Estimated by a model fitted to DFT

Task: estimate the ML-estimated r2SCAN+rVV10 result for Pm-3m SrTl(100) on P-4m2 AlInP2(001) [zincblende (100)] (remark: this method failed a lab check: work of separation).
Answer: ideal work of separation 1.69 J/m2

Task: estimate the ML-estimated r2SCAN+rVV10 result for a CrSi2-type NbGe2(10-10)/cubic ZnSe(110) junction (remark: this method failed a lab check: work of separation).
Answer: ideal work of separation 1.12 J/m2

Task: estimate the ML-estimated r2SCAN+rVV10 result for a cubic LaNi2(100)/cubic FeS2(100) junction (remark: this method failed a lab check: work of separation).
Answer: ideal work of separation 2.48 J/m2

Q: What does ML-estimated r2SCAN+rVV10 give for a hexagonal NbSe2(0001)/pyrite-type PtAs2(110) junction (remark: this method failed a lab check: work of separation)?
A: The ideal work of separation is 0.69 J/m2.

Q: What does ML-estimated r2SCAN+rVV10 give for P4/mcc NbTe4(110) on Fd-3m TiW(100) [bcc (100)]?
A: The ideal work of separation is 2.87 J/m2.

Q: What does ML-estimated r2SCAN+rVV10 give for Ce(001) bonded to N-ended ε-Fe2N-type Ta2N(0001) (remark: this method has passed no lab check, and failed one on pairs that react)?
A: The ideal work of separation is 3.63 J/m2.

Q: What does ML-estimated r2SCAN+rVV10 give for Ibam V6Si5(110) on F-43m AlSb(110) (remark: this method failed a lab check: work of separation)?
A: The ideal work of separation is 1.73 J/m2.

Task: estimate the ML-estimated r2SCAN+rVV10 result for a cubic NaBr(100)/cubic CdSe(100) junction.
Answer: ideal work of separation 0.45 J/m2

Task: estimate the ML-estimated r2SCAN+rVV10 result for a cubic SrTiO3(110)/tetragonal BaTiO3(100) junction.
Answer: ideal work of separation 1.52 J/m2

Q: What does ML-estimated r2SCAN+rVV10 give for a trirutile-type Bi2MgO6(100)/trigonal BeF2(10-10) junction?
A: The ideal work of separation is 1.64 J/m2.

Task: estimate the ML-estimated r2SCAN+rVV10 result for a WC-type ZrTe(10-11)/orthorhombic Pd2B(101) junction.
Answer: ideal work of separation 2.81 J/m2

Q: What does ML-estimated r2SCAN+rVV10 give for an α-GaF3(01-12)/orthorhombic BaI2(101) junction?
A: The ideal work of separation is 0.58 J/m2.

Q: What does ML-estimated r2SCAN+rVV10 give for P63/mmc Tc(10-10) on Fm-3m Ir(110)?
A: The ideal work of separation is 5.33 J/m2.

Task: estimate the ML-estimated r2SCAN+rVV10 result for a rhombohedral LiPb(11-20)/cubic NiAl(110) junction.
Answer: ideal work of separation 1.52 J/m2

Task: estimate the ML-estimated r2SCAN+rVV10 result for an orthorhombic TcP3(100)/hexagonal AlN(10-10) junction.
Answer: ideal work of separation 2.32 J/m2

Q: What does ML-estimated r2SCAN+rVV10 give for a tetragonal CoPt(100)/orthorhombic KO(111) junction (remark: this method failed a lab check: work of separation)?
A: The ideal work of separation is 0.65 J/m2.

Q: What does ML-estimated r2SCAN+rVV10 give for P63/mmc CuScO2(11-20) on P21/m HfSe3(001)?
A: The ideal work of separation is 0.48 J/m2.

Q: What does ML-estimated r2SCAN+rVV10 give for a tetragonal MnIr(110)/tetragonal WSi2(001) junction?
A: The ideal work of separation is 4.32 J/m2.

Q: What does ML-estimated r2SCAN+rVV10 give for a TiSi2(021) [Cmcm]/cubic ZrB12(110) junction?
A: The ideal work of separation is 2.98 J/m2.

Task: estimate the ML-estimated r2SCAN+rVV10 result for an orthorhombic Cu3Sn(001)/NaCl-type TbAs(100) junction.
Answer: ideal work of separation 1.12 J/m2

Task: estimate the ML-estimated r2SCAN+rVV10 result for a cubic LaSb(100)/cubic TiIr3(110) junction.
Answer: ideal work of separation 2.8 J/m2

Q: What does ML-estimated r2SCAN+rVV10 give for Fm-3m Na2O(110) on F-43m YNiSb(110)?
A: The ideal work of separation is 1.08 J/m2.

Q: What does ML-estimated r2SCAN+rVV10 give for Pnma PdSi(101) on Im-3m Mo(100)?
A: The ideal work of separation is 4.05 J/m2.

Task: estimate the ML-estimated r2SCAN+rVV10 result for a tetragonal CuAu(001)/γ-Ni(110) junction.
Answer: ideal work of separation 3.93 J/m2

Task: estimate the ML-estimated r2SCAN+rVV10 result for I41/a HfGeO4(001) on I-42m Zr3GeO8(001).
Answer: ideal work of separation 3.15 J/m2

Q: What does ML-estimated r2SCAN+rVV10 give for P6/mmm TaB2(10-12) on P212121 BaGeO3(001) (remark: this method failed a lab check: work of separation)?
A: The ideal work of separation is 1.48 J/m2.

Q: What does ML-estimated r2SCAN+rVV10 give for a γ-Ni(100)/hexagonal VB2(10-11) junction?
A: The ideal work of separation is 4.3 J/m2.

Task: estimate the ML-estimated r2SCAN+rVV10 result for P-6m2 TaN(10-10) on I-4 InPS4(100) (remark: this method failed a lab check: work of separation).
Answer: ideal work of separation 0.27 J/m2

Q: What does ML-estimated r2SCAN+rVV10 give for P21/m TaSe3(001) on P41212 SiO2(100) (remark: this method failed a lab check: work of separation)?
A: The ideal work of separation is 1.15 J/m2.

Task: estimate the ML-estimated r2SCAN+rVV10 result for a tetragonal NbP(001)/orthorhombic PtGe2(010) junction.
Answer: ideal work of separation 3.32 J/m2

Q: What does ML-estimated r2SCAN+rVV10 give for Im-3m Mo(100) on Fd-3m LaRu2(111)?
A: The ideal work of separation is 3.56 J/m2.

Task: estimate the ML-estimated r2SCAN+rVV10 result for an orthorhombic ZrPtGe(001)/tetragonal FePt(101) junction.
Answer: ideal work of separation 3.41 J/m2